Learned estimates of DFT results

Calculations on the (10-1) surface of InCu2PN4 [P21] with ML-DFT-r2SCAN yield an ionization energy of 4.6 eV.

With ML-r2SCAN+rVV10, we obtain for the (01-13) surface of zinc manganese sulfide (Zn5MnS6) [P-3m1] an ionization energy of 5.6 eV.

Calculations on the (0001) surface of AlGeSe [R-3m] with ML-r2SCAN+D4 yield an ionization energy of 4.6 eV.

With ML-DFT-r2SCAN, we obtain for the (10-10) surface of InGeSbO6 [P321] an ionization energy of 7.6 eV.

Calculations on the (0001) surface of ErPSe3 [R-3] with ML-r2SCAN+rVV10 (remark: 4f levels left out) yield an ionization energy of 6.3 eV.

Calculations on the (10-1) surface of praseodymium hafnium fluoride (PrHfF7) [P21/c] with ML-DFT-r2SCAN (remark: 4f levels left out) yield an ionization energy of 9.6 eV.

With ML-DFT-r2SCAN, we obtain for the (10-1) surface of beryllium gallium oxide (BeGa2O4) [P21/m] an ionization energy of 6.7 eV.

With ML-r2SCAN+rVV10, we obtain for the (110) surface of magnesium bismuth oxide (Mg4Bi6O19) [I23] an ionization energy of 6.8 eV.

With ML-DFT-r2SCAN, we obtain for the (010) surface of Ca5PN5 [Pbcm] an ionization energy of 2.3 eV.

Calculations on the (100) surface of CaLuYO4 [Pnma] with ML-DFT-r2SCAN yield an ionization energy of 4.2 eV.

Calculations on the (001) surface of NaK(ClO4)2 [P21/m] with ML-DFT-r2SCAN yield an ionization energy of 7.9 eV.

Calculations on the (112) surface of C9H15NO3 [P21] with ML-DFT-r2SCAN yield an ionization energy of 5.7 eV.